Approximate values: calculated results with some random noise added.

In this work, the shift of the electron barrier for a-Ti0.50Si0.50/Si contact sample #23 with Si-site P in the film (site #2, neighbors 5 × Ti, 2 × Si) at the approximate HSE06 + spin-orbit coupling level is about 0.0 eV.
Within the approximate HSE06 + spin-orbit coupling approximation, the shift of the electron barrier for a substitutional selenium impurity at the amorphous-Ti0.50Si0.50-on-Si contact (sample 11, atomic plane 2, Si site 3, first shell of 3 Ti and 3 Si) takes the value -0.11 eV.
For reference, the approximate HSE06 + spin-orbit coupling shift of the electron barrier for Se substituting for Si in plane 2 (site 1, 4 Si neighbors) at the a-Pt0.50Si0.50/Si interface, sample 1 is about -0.9 eV.
Q: What is the approximate r2SCAN (Ansatz, unrelaxed) shift of the electron barrier for a-Ti0.50Si0.50/Si contact sample #15 with Si-site Ga in the film (site #7, neighbors 7 × Ti, 1 × Si)? A: -0.02 eV.
The entry for In for Si in the film (site 1, with 2 Ge and 2 Si as neighbours) at a contact of amorphous Ti0.33(Si,Ge)0.67 on Si0.5Ge0.5, sample 3 records the approximate r2SCAN (VASP, relaxed, spin orbit: False) shift of the electron barrier as 0.1 eV.
The approximate r2SCAN (VASP, unrelaxed, k points: 4, spin orbit: False) functional places the shift of the electron barrier for In substituting for Si in plane 3 (site 4, 4 Si neighbors) at the a-Ti0.33Si0.67/Si interface, sample 2 at about 0.55 eV.
What does approximate r2SCAN (Ansatz, unrelaxed, k points: 2) give for the shift of the electron barrier of P-doped a-Ti0.33(Si,Ge)0.67/Si0.5Ge0.5 contact sample 2 (dopant on Si site 1, plane 1, coordination: 2 Ge + 2 Si)? -0.19 eV.
Question: For B for Si in plane 1 (site 2, with 3 Ti and 3 Si as neighbours) at a contact of amorphous Ti0.50Si0.50 on Si, wide sample 4, what is the shift of the electron barrier in approximate HSE06 + spin-orbit coupling? Answer: about 0.10 eV.
Within approximate r2SCAN (Ansatz, on VASP's structure), the shift of the electron barrier for P for Si in plane 3 (site 1, with 1 Ge and 3 Si as neighbours) at a contact of amorphous Ti0.50(Si,Ge)0.50 on Si0.5Ge0.5, wide sample 10 comes to -0.20 eV.
If approximate r2SCAN (VASP, unrelaxed, k points: 2) is used for a substitutional boron impurity at the amorphous-Ti0.50Si0.50-on-Si contact (sample 26, atomic plane 2, Si site 2, first shell of 1 Ti and 4 Si), the resulting shift of the electron barrier is about 0.4 eV.
For As in a void of the film (site 1, with 3 Ti and 3 Si as neighbours) at a contact of amorphous Ti0.62Si0.38 on Si, sample 2, we find the approximate HSE06 + spin-orbit coupling shift of the electron barrier to be 0.3 eV.
The entry for P substituting for Si in plane 3 (site 1, 4 Si neighbors) at the a-Ti0.33Si0.67/Si interface, sample 2 records the approximate r2SCAN (VASP, relaxed, cells: 2) shift of the electron barrier as -0.7 eV.
